## NbB₂(101̄1) (P6/mmm) deposited on Cu₂ZnSnS₄(100) (I4̄)
ML-r2SCAN+rVV10 with HSE06 band edges results
remark: this method failed a lab check
electron barrier height: 0.55 eV

## Mo(110) (Im3̄m) deposited on Ba₄As₂O(001) (I4/mmm)
ML-r2SCAN+rVV10 with HSE06 band edges results
remark: this method failed a lab check
electron barrier height: -0.12 eV

## Pt₂B(0001) (P6₃/mmc) deposited on Cu₂O(110) (Pn3̄m)
ML-r2SCAN+rVV10 with HSE06 band edges results
remark: this method failed a lab check
electron barrier height: 1.11 eV

## Pt(100) (Fm3̄m) deposited on AgInTe₂(001) (I4̄2d)
ML-r2SCAN+rVV10 with HSE06 band edges results
remark: this method failed a lab check
electron barrier height: 0.53 eV